ML-BEEF-vdW, on RPBE's structures gives the (112̄0) surface plane of rhombohedral LuScZrWRu₄ in No. 160 an adsorption energy of OH by BEEF-vdW of -1.8 eV.
ML-r2SCAN+rVV10 gives Fd-3m LiGa(110) on Fm-3m BaF2(110) (remark: this method failed a lab check) a work of separation of 0.7 J/m².